Predictions of a model fitted to DFT for materials that may not exist.

Calculations on Br-doped Cu at 550 K with ML-r²SCAN yield a free energy of grain boundary segregation of -1.14 eV.
With ML-r²SCAN, we obtain for Pd in Ta at 550 K a free energy of grain boundary segregation of -0.54 eV.
With ML-r²SCAN, we obtain for Li-doped Cu at 450 K a free energy of grain boundary segregation of -0.26 eV.
With ML-r²SCAN, we obtain for Zr-doped Pt at 900 K a free energy of grain boundary segregation of -0.14 eV.
Calculations on N in Pt at 600 K with ML-r²SCAN yield a free energy of grain boundary segregation of -0.37 eV.
With ML-r²SCAN, we obtain for Sb-doped Ni at 450 K a free energy of grain boundary segregation of -0.76 eV.
Calculations on B-doped Au at 550 K with ML-r²SCAN yield a free energy of grain boundary segregation of -0.25 eV.
Calculations on Mn-doped Ag at 600 K with ML-r²SCAN yield a free energy of grain boundary segregation of -0.01 eV.
Calculations on rhodium in hexagonal close-packed cobalt at 550 K with ML-r²SCAN yield a free energy of grain boundary segregation of -0.19 eV.
Calculations on Cr-doped Pt at 400 K with ML-r²SCAN yield a free energy of grain boundary segregation of 0.05 eV.
Calculations on Hg-doped Ag at 550 K with ML-r²SCAN yield a free energy of grain boundary segregation of -0.14 eV.
With ML-r²SCAN, we obtain for Zr-doped Pt at 600 K a free energy of grain boundary segregation of -0.18 eV.
With ML-r²SCAN, we obtain for Cd-doped Al at 450 K a free energy of grain boundary segregation of -0.39 eV.
With ML-r²SCAN, we obtain for W-doped Ta at 600 K a free energy of grain boundary segregation of -0.13 eV.
With ML-r²SCAN, we obtain for Tl-doped Ag at 750 K a free energy of grain boundary segregation of -0.23 eV.
With ML-r²SCAN, we obtain for Sr-doped Mo at 550 K a free energy of grain boundary segregation of -2.24 eV.
Calculations on O-doped Pd at 800 K with ML-r²SCAN yield a free energy of grain boundary segregation of -0.51 eV.
Calculations on K-doped Ag at 600 K with ML-r²SCAN yield a free energy of grain boundary segregation of -0.82 eV.
With ML-r²SCAN, we obtain for Br in Mo at 500 K a free energy of grain boundary segregation of -1.78 eV.
With ML-r²SCAN, we obtain for O-doped Pt at 700 K a free energy of grain boundary segregation of -0.49 eV.
Calculations on Ga-doped Al at 500 K with ML-r²SCAN yield a free energy of grain boundary segregation of -0.24 eV.
Calculations on F-doped Al at 400 K with ML-r²SCAN yield a free energy of grain boundary segregation of -0.79 eV.
With ML-r²SCAN, we obtain for Sn in Co at 550 K a free energy of grain boundary segregation of -0.65 eV.
With ML-r²SCAN, we obtain for Li-doped Mo at 650 K a free energy of grain boundary segregation of -0.58 eV.
With ML-r²SCAN, we obtain for Sc in Cu at 700 K a free energy of grain boundary segregation of -0.80 eV.
With ML-r²SCAN, we obtain for As-doped Cu at 800 K a free energy of grain boundary segregation of -0.58 eV.
Calculations on Te-doped Ru at 550 K with ML-r²SCAN yield a free energy of grain boundary segregation of -1.02 eV.
With ML-r²SCAN, we obtain for Be in Mo at 600 K a free energy of grain boundary segregation of -1.36 eV.
With ML-r²SCAN, we obtain for Ti in Ir at 700 K a free energy of grain boundary segregation of -0.20 eV.
With ML-r²SCAN, we obtain for Co-doped Ru at 750 K a free energy of grain boundary segregation of -0.33 eV.
With ML-r²SCAN, we obtain for Li-doped Ag at 600 K a free energy of grain boundary segregation of -0.09 eV.
Calculations on Mo-doped Ir at 700 K with ML-r²SCAN yield a free energy of grain boundary segregation of -0.15 eV.